Machine-learning estimates (not simulated directly):

ML-r2SCAN meta-GGA gives CaLa2Ir4O2 (C2/m) a plasma frequency of 2.9 eV.
ML-r2SCAN meta-GGA predicts that Pd₃Sn deposited on InGaAs₂(001) has a γ_int of 0.6 J/m^2.
ML-r²SCAN+rVV10 with HSE06 band edges gives monolayer MoS2 on W(110) (remark: this method failed a lab check) a Schottky barrier Φ_n of 0.8 eV.
ML-r2SCAN meta-GGA gives Ru and V on each other's sites in VRu4 (I4/m) (charge: 0) an antisite pair formation energy (nearby sites) of 0.1 eV.
ML-r²SCAN+rVV10 predicts that amorphous 23.5La₂O₃–44.4HfO₂–32.1TiO₂ (mol%) (remark: a learned potential made the glass) has a density of 6.8 g/cc.
an ML model of a dielectric-dependent hybrid + SOC gives β-(Al₀.₃₇₅Ga₀.₆₂₅)₂O₃/β-Al₁.₂₅In₀.₂₅Ga₀.₅O₃, pseudomorphic on β-Al₁.₂₅In₀.₂₅Ga₀.₅O₃(2̄01) (remark: this method failed a lab check) a VBO (β-Al₀.₇₅Ga₁.₂₅O₃ − β-Al₁.₂₅In₀.₂₅Ga₀.₅O₃) of 0.0 eV.
an ML model of the study of a defect (r²SCAN, against HSE06's band edges) gives the N(O) defect in NbSbO₄ (#33) (remark: further charges may be stable) an energy of formation of the defect with the Fermi energy at the gap centre, in the growth limit that favours it of 2.2 eV.
an ML model of the study of a defect (r²SCAN+rVV10, against HSE06's band edges) predicts that the Hᵢ defect in DyTlSe₂ (#166) (remark: further charges may be stable) has an energy of formation of the defect with the Fermi energy at the gap centre, in the growth limit that favours it of 1.4 eV.
ML-r2SCAN meta-GGA gives Au₃RhMg₄ (#123) a ΔE_f of -0.6 eV per atom.
ML-r²SCAN+rVV10 gives ReAl31Sb8Bi24 (R3m) a predicted E_gap of 0.5 eV.
ML-r2SCAN meta-GGA predicts that a largely disordered CdMo/hafnium oxide gate stack, interfacial oxygen 7 nm⁻² (remark: a learned potential made the glass; this method failed a lab check) has an effective work function of 4.7 eV.
ML-r2SCAN meta-GGA predicts that InBaLiS₃ (#2) has a ΔE_f of -1.5 eV per atom.
ML-r2SCAN meta-GGA predicts that Zn₅Ir₇B₃ (#194) has a G-modulus of 89 GPa.
ML-r²SCANh predicts that BiAlO3 (Pna21) has a static relative permittivity of 39.
ML-HSE06 hybrid DFT predicts that the V(Li) defect in Zn₂Li₂Ba₃As₄ (#164) (remark: further charges may be stable) has a (−1/0) thermodynamic transition level above the valence band edge of 0.0 eV.
ML-r2SCAN meta-GGA predicts that amorphous 41.2SiO₂–41.2GeO₂–17.6Ga₂O₃ (mol%) (remark: a learned potential made the glass) has a dielectric constant κ (static) of 6.1.
ML-r2SCAN meta-GGA gives Pd₅MgAs(100) (#123) a work function φ of 4.5 eV.
ML-r2SCAN meta-GGA gives TaLaBa₂O₆(110) (#225) an ionisation energy of 5.0 eV.
ML-r2SCAN meta-GGA predicts that a neutral V vacancy in V3Al2 (P4/mbm) (V-rich) has a formation energy of 2.4 eV.
ML-r²SCAN+rVV10 predicts that a film of ruthenium(0001) on vanadium disilicide (112̄1) (remark: this method failed a lab check) has a W_sep of 4.8 J/m^2.
an ML model of a dielectric-dependent hybrid + SOC predicts that lead hafnate/bismuth scandate, pseudomorphic on Ba₀.₅Sr₀.₅Zr₀.₂₅Sn₀.₇₅O₃(001) (remark: this method failed a lab check) has a VBO (PbHfO₃ − BiScO₃) of 0.1 eV.
ML-r²SCAN+U predicts that Mn₄CaO₆ (#4) has an effective mass of electrons of 2.6 m_0.
ML-r²SCAN+rVV10 with HSE06 band edges predicts that the Te(As) defect in Be₂CaAs₂ (#139) (remark: further charges may be stable) has a (0/+1) thermodynamic transition level above the valence band edge of 1.1 eV.
ML-r²SCAN+U predicts that CrScO₃ (#198) has a predicted E_gap of 3.1 eV.